Machine-learning estimates, not calculations

ML-predicted HSE run on monoclinic ZrO2 in P21/c, Ge on Zr's site next to In on Zr's site finished: E_bind (Ge_Zr (q = 0) + In_Zr (q = 0) → (Ge_Zr-In_Zr) (q = 0), > 0 is attractive) = 0.47 eV
estimated HSE run on α-quartz germanium oxide in No. 152, molybdenum-chromium pair (Mo_Ge–Cr_i) finished: E_bind (neutral defects, > 0 is attractive) = 0.99 eV